# Approximate values from a learned model for real and hypothetical materials

With ML-r2SCAN+rVV10 with HSE06 band edges, we obtain for a film of titanium aluminide (101) on barium oxide (001) (rock salt structure) an electron barrier of 0.10 eV.